Surrogate-model predictions

orthorhombic ZnGeN2(010)/orthorhombic NaMgF3(010) stack / ML-r2SCAN+rVV10 / interfacial work of separation: 1.3 J/m²
Fddd TiSi2(111) on Fm-3m Rh(110) / ML-r2SCAN+rVV10 / interfacial work of separation: 5.2 J/m²
orthorhombic MoO3(100)/orthorhombic CaH2(001) stack / ML-r2SCAN+rVV10 / interfacial work of separation: 0.8 J/m²
cubic Pd3Sn(111)/orthorhombic OsP2(001) stack / ML-r2SCAN+rVV10 (remark: this method failed a lab check: work of separation) / interfacial work of separation: 2.8 J/m²
rhombohedral LaAlO3(10-14)/cubic Sr3BiN(110) stack / ML-r2SCAN+rVV10 / interfacial work of separation: 1 J/m²
tetragonal NbRu(111)/hexagonal SrAs(10-10) stack / ML-r2SCAN+rVV10 (remark: this method failed a lab check: work of separation) / interfacial work of separation: 2.4 J/m²
Fm-3m ZrC(100) on P4/mmm TaRu(111) / ML-r2SCAN+rVV10 / interfacial work of separation: 3.3 J/m²
cubic CdTe(110)/cubic Cu3VS4(110) stack / ML-r2SCAN+rVV10 / interfacial work of separation: 0.5 J/m²
hexagonal Pt2B(10-10)/cubic FeNi3(111) stack / ML-r2SCAN+rVV10 / interfacial work of separation: 4 J/m²
orthorhombic Cu3PSe4(110)/orthorhombic Cu2HgSiS4(110) stack / ML-r2SCAN+rVV10 / interfacial work of separation: 0.7 J/m²
cubic ScB12(110)/monoclinic BiVO4(010) stack / ML-r2SCAN+rVV10 (remark: this method failed a lab check: work of separation) / interfacial work of separation: 2.2 J/m²
P6/mmm YSi2(11-20) on I4/mmm Ba2HfS4(110) / ML-r2SCAN+rVV10 (remark: this method failed a lab check: work of separation) / interfacial work of separation: 0.7 J/m²
Ga(010)/ZnO(11−20) interface / ML-r2SCAN+rVV10 (remark: this method failed a lab check: a work of adhesion's change between two substrates) / interfacial work of separation: 1.4 J/m²
rhombohedral Ba3P2O8(0001)/rhombohedral CaSnO3(0001) stack / ML-r2SCAN+rVV10 / interfacial work of separation: 1.6 J/m²
cubic NdCd(100)/cubic LiGa(100) stack / ML-r2SCAN+rVV10 / interfacial work of separation: 1.8 J/m²
orthorhombic Ni2Si(100)/trigonal BaMg2As2(0001) stack / ML-r2SCAN+rVV10 (remark: this method failed a lab check: work of separation) / interfacial work of separation: 2 J/m²
rhombohedral Cs2O(0001)/rhombohedral LaAlO3(0001) stack / ML-r2SCAN+rVV10 / interfacial work of separation: 0.7 J/m²
hexagonal PdTe(10-10)/rhombohedral LaCuO3(01-12) stack / ML-r2SCAN+rVV10 / interfacial work of separation: 1.3 J/m²
I4/mmm MoSi2(101) on P63/mmc Co(0001) / ML-r2SCAN+rVV10 / interfacial work of separation: 4.2 J/m²
cubic LaH2(111)/orthorhombic PtSi(100) stack / ML-r2SCAN+rVV10 / interfacial work of separation: 2.7 J/m²
P63/mmc Cd(10-10) on Fm-3m ScAs(100) / ML-r2SCAN+rVV10 / interfacial work of separation: 0.9 J/m²
I-42d AgInS2(101) on I-42d CdSnAs2(110) / ML-r2SCAN+rVV10 / interfacial work of separation: 0.5 J/m²
P21/m HfSe3(001) on F-43m InAs(110) / ML-r2SCAN+rVV10 / interfacial work of separation: 0.2 J/m²
orthorhombic YGe3(010)/hexagonal InN(10-10) stack / ML-r2SCAN+rVV10 (remark: this method failed a lab check: work of separation) / interfacial work of separation: 2.3 J/m²
Pm-3m TiIr3(111) on Pm-3m SrHg(111) / ML-r2SCAN+rVV10 / interfacial work of separation: 2.6 J/m²
cubic SrO(100)/orthorhombic TcP3(100) stack / ML-r2SCAN+rVV10 / interfacial work of separation: 0.6 J/m²
hexagonal YCo5(10-10)/monoclinic AlNbO4(110) stack / ML-r2SCAN+rVV10 (remark: this method failed a lab check: work of separation) / interfacial work of separation: 2 J/m²
tetragonal AlGaAs2(112) [zincblende (110)]/tetragonal AlInAs2(100) [zincblende (110)] stack / ML-r2SCAN+rVV10 / interfacial work of separation: 1.8 J/m²
hexagonal NbN(10-10)/orthorhombic SrZnO2(101) stack / ML-r2SCAN+rVV10 (remark: this method failed a lab check: work of separation) / interfacial work of separation: 1.3 J/m²
cubic YB12(110)/rhombohedral InF3(10-14) stack / ML-r2SCAN+rVV10 (remark: this method failed a lab check: work of separation) / interfacial work of separation: 2.6 J/m²
monoclinic NbTe2(10-1)/monoclinic MoO2(10-1) stack / ML-r2SCAN+rVV10 / interfacial work of separation: 0.4 J/m²
monoclinic Ni3Sn4(20-1)/rhombohedral KSmS2(0001) stack / ML-r2SCAN+rVV10 (remark: this method failed a lab check: work of separation) / interfacial work of separation: 0.5 J/m²